Q: What does ML-r²SCAN+rVV10 give for Sc5TeAs3Se13 [C2/c]?
A: The total magnetic moment per atom is 0.00 Bohr magnetons per atom.

Q: What does ML-DFT (r2SCAN) give for Sr2Ag3NiAl4 [P-4m2]?
A: The interband contribution to ε2 at 5 eV is 4.4.

Q: What does ML-DFT (r2SCAN) give for Rh2AlAs2 [P-3m1]?
A: The elastic modulus (E) is 97 GPa.

Q: What does ML-r²SCAN+rVV10 give for MgSiO3 [Pm-3m]?
A: The cohesive energy is 5.8 eV/atom.

Task: estimate the ML-DFT (r2SCAN) result for Al7In5CuIr2 [R3m].
Answer: interband contribution to ε2 at 1 eV 38

Task: estimate the ML-DFT (r2SCAN) result for Fe4Ni2Pt [I4/mmm].
Answer: volume per atom 12 Å³ per atom

Task: estimate the ML-DFT (r2SCAN) result for Mg3Ga3Sn [P6_3/m].
Answer: resistivity–mean free path product along the worst axis 14 ×10⁻¹⁶ Ω m²

Q: What does ML-DFT (r2SCAN) give for Zr3Sc9Ti4Co8Ni24 [Cmm2]?
A: The interband contribution to ε2 at 0.75 eV is 46.

Q: What does ML-r²SCAN+rVV10 give for EuIn2SnBi2 [Pmc2_1]?
A: The D(EF) is 0.40 per eV per atom.

Q: What does ML-DFT (r2SCAN) give for HfZr2Al3Cu4Ag3Rh5 [Amm2]?
A: The D(EF) is 0.42 per eV per atom.

Q: What does ML-r²SCAN+rVV10, against HSE06's band edges give for F at an interstitial site (F(i)) in Al7AsP6 [I-4m2]?
A: The deepest defect transition level, from the nearer of the VBM and CBM is 0.5 eV.

Q: What does ML-DFT (r2SCAN) give for Ni3Al [I4/mmm]?
A: The average interband ε₂ between 800 and 2500 nm is 47.